Machine-learning estimates, not calculations

formula & functional & remark & work of separation [J/m^2] \\
\hline
orthorhombic Bi2Al4O9(010)/monoclinic ZrSe3(001) & ML-r²SCAN+rVV10 & - & 0.19 \\
Pm-3m HoMg(110) on P42/nmc ZrO2(100) & ML-r²SCAN+rVV10 & this method failed a lab check: work of separation & 2.15 \\
P63/mmc Lu(0001) on F-43m ZrCoBi(110) & ML-r²SCAN+rVV10 & this method failed a lab check: work of separation & 2.84 \\
hexagonal Ti2GaC(0001)/cubic HfIr3(111) & ML-r²SCAN+rVV10 & - & 5.45 \\
cubic Fe(110)/rhombohedral B6P(01-12) & ML-r²SCAN+rVV10 & this method failed a lab check: work of separation & 3.5 \\
hexagonal RhTe(10-11)/orthorhombic BaZnOS(001) & ML-r²SCAN+rVV10 & this method failed a lab check: work of separation & 0.91 \\
tetragonal MnPt(001)/tetragonal Sr2TiO4(001) & ML-r²SCAN+rVV10 & this method failed a lab check: work of separation & 1.44 \\
tetragonal NdOBr(001)/tetragonal ZrO2(001) & ML-r²SCAN+rVV10 & - & 0.29 \\
Pnnm PtGe2(010) on R-3m RbTbS2(0001) & ML-r²SCAN+rVV10 & this method failed a lab check: work of separation & 0.29 \\
Pnma Cr3C(001) on C2/m HgCdO2(100) & ML-r²SCAN+rVV10 & this method failed a lab check: work of separation & 3.47 \\
cubic MgPd(100)/tetragonal K2PtCl4(001) & ML-r²SCAN+rVV10 & this method failed a lab check: work of separation & 0.45 \\
Mo-terminated MoB2(0001) (rhombohedral MoB2 structure)/La(111) interface & ML-r²SCAN+rVV10 & this method has passed no lab check, and failed one on pairs that react & 2.99 \\
cubic Cu(111)/orthorhombic Nb5B6(010) & ML-r²SCAN+rVV10 & - & 3.79 \\
Im-3m Li(100) on P6/mmm SrAg5(0001) & ML-r²SCAN+rVV10 & - & 1.66 \\
P63/mmc Pt2B(10-10) on Fm-3m SrS(100) & ML-r²SCAN+rVV10 & this method failed a lab check: work of separation & 1.06 \\
cubic Al(100)/tetragonal AgTaF6(001) & ML-r²SCAN+rVV10 & this method failed a lab check: work of separation & 0.85 \\
cubic Na(110)/cubic YAg(110) & ML-r²SCAN+rVV10 & - & 0.92 \\
Cmce LaOS(201) on Fm-3m CaSe(100) & ML-r²SCAN+rVV10 & - & 0.74 \\
hexagonal LaCu2(10-10)/hexagonal Si3N4(10-10) & ML-r²SCAN+rVV10 & this method failed a lab check: work of separation & 2.79 \\
orthorhombic V2C(010)/orthorhombic PdGe(101) & ML-r²SCAN+rVV10 & - & 3.27 \\
cubic PtIn2(111)/cubic Fe4N(111) & ML-r²SCAN+rVV10 & - & 2.65 \\
cubic Mo(111)/rhombohedral Ti5Al2C3(0001) & ML-r²SCAN+rVV10 & - & 4.07 \\
WO2(111) (tugarinovite structure)/TiN(001) interface & ML-r²SCAN+rVV10 & this method has passed no lab check, and failed one on pairs that react & 1.68 \\
tetragonal RuO2(110)/tetragonal MgF2(100) & ML-r²SCAN+rVV10 & this method failed a lab check: work of separation & 0.57 \\
rhombohedral MgAl2Se4(0001)/cubic Rb2O(100) & ML-r²SCAN+rVV10 & - & 0.25 \\
cubic Cu3Au(100)/triclinic Nb2Se9(001) & ML-r²SCAN+rVV10 & this method failed a lab check: work of separation & 1.59 \\
rhombohedral RbTbS2(10-11)/hexagonal MoTe2(0001) & ML-r²SCAN+rVV10 & - & 0.22 \\
orthorhombic LaAsTe(101)/cubic ZnGa2O4(100) & ML-r²SCAN+rVV10 & - & 1.34 \\
orthorhombic BaI2(001)/monoclinic ZnSiO3(100) & ML-r²SCAN+rVV10 & - & 1.07 \\
tetragonal InGaAs2(001) [zincblende (100)]/tetragonal LaCuOS(102) & ML-r²SCAN+rVV10 & - & 0.83 \\
tetragonal In(101)/tetragonal ZrSiO4(100) & ML-r²SCAN+rVV10 & this method failed a lab check: work of separation & 0.59 \\
MgF2(101) (rutile structure)/Ca(111) interface & ML-r²SCAN+rVV10 & this method failed a lab check: a work of adhesion's change between two substrates & 0.66 \\